Rough figures, taken from calculations and perturbed at random

Calculations on the complex formed by a N substitutional on C and a C vacancy defect in 4H-silicon carbide in No. 186 with approximate HSE06 yield a pair binding energy (N(C)[+1] + Vac(C)[+2] → (N(C)–Vac(C))[+3], positive if bound) of -0.92 eV.

Calculations on the complex formed by a C substitutional on O and a Ta substitutional on Hf in m-hafnium oxide with approximate HSE06 yield a trap depth E_c − E_t (+4/+3) of 2.84 eV.

With approximate r²SCAN, we obtain for Cl migration by the interstitial mechanism in ZrO2 in P42/nmc (tetragonal, charge +1) (remark: r2SCAN's barrier changed by -1.27 eV from the smaller supercell to the larger, so it may not be converged in the cell's size; With this defect the whole of the smaller supercell can distort from the tetragonal structure, and fall in r2SCAN by 1.2 eV) an E_mig within the (0 0 1) plane of 1.02 eV.

Calculations on C(i) diffusion in bulk 2H-molybdenum disulfide (neutral charge state) with approximate r²SCAN yield an E_mig within the (0 0 1) plane of 2.16 eV.

With approximate HSE06, we obtain for the complex formed by a Pt substitutional and H at an interstitial site in diamond cubic silicon in No. 227 a pair binding energy (Pt(Si)[0] + H(i)[−1] → (Pt(Si)–H(i))[−1], positive if bound) of 1.18 eV.

With approximate HSE06, we obtain for the complex formed by F at an interstitial site and H at an interstitial site in IGZO in No. 10 (chemically ordered alloy) (remark: F_i can rearrange into a lower defect) a pair binding energy (neutral pair from neutral constituents, positive if bound) of 2.7 eV.

With approximate HSE06, we obtain for the complex formed by a Li substitutional on Ga and a N substitutional on O in monoclinic gallium oxide a pair binding energy (Li(Ga)[0] + N(O)[+2] → (Li(Ga)–N(O))[+2], positive if bound) of 3.57 eV.

With approximate HSE06, we obtain for a vacancy of Ca next to interstitial H in CaF2 in Fm-3m (remark: the host may rearrange around v_Ca–H_i(+1)) a trap level E_t − E_v (+1/0) of 1.16 eV.

With approximate HSE06, we obtain for the complex formed by a W substitutional on Hf and an O vacancy defect in ordered Hf0.5Zr0.5O2 in No. 7 (chemically ordered alloy) (remark: some electrons of W_Hf–v_O(-3) may be the host's own) a trap level E_t − E_v (−2/−3) of 5 eV.

With approximate HSE06, we obtain for the complex formed by a S substitutional on As and a S substitutional on As in CuAu-I ordered In0.5Ga0.5As in No. 115 (chemically ordered alloy) a pair binding energy (S(As)[+1] + S(As)[+1] → (S(As)–S(As))[+2], positive if bound) of 0.01 eV.

Calculations on the complex formed by a C substitutional on N and a Zr substitutional on Al in wurtzite aluminum nitride in No. 186 with approximate HSE06 (remark: C_N–Zr_Al(+4) may not be converged; C_N(+5) may not be converged) yield a pair binding energy (E_F at the VBM, positive if bound) of -1.24 eV.

Calculations on the complex formed by a F substitutional on O and a N substitutional on O in cubic yttrium oxide with approximate HSE06 (remark: F_O–N_O(+5) may not be converged) yield a trap level E_t − E_v (+5/+3) of 1.37 eV.

Calculations on the complex formed by an O substitutional on As and a Te substitutional on As in ZB gallium arsenide with approximate HSE06 (remark: the host may rearrange around O_As–Te_As(0)) yield a pair binding energy (E_F at midgap, positive if bound) of 0.52 eV.

With approximate HSE06, we obtain for Ti on Si's site next to interstitial H in beta-Si3N4 in P63/m a pair binding energy (Ti(Si)[−1] + H(i)[−1] → (Ti(Si)–H(i))[−2], positive if bound) of 0.02 eV.

Calculations on the complex formed by an Al substitutional on Sc and an O vacancy defect in cubic scandium oxide with approximate HSE06 (remark: at or just beyond a band edge in HSE06) yield a trap level E_t − E_v (−1/−2) of 5.55 eV.

Calculations on F on O's site next to interstitial H in wurtzite BeO in P63mc with approximate HSE06 yield a trap depth E_c − E_t (+2/0) of 5.65 eV.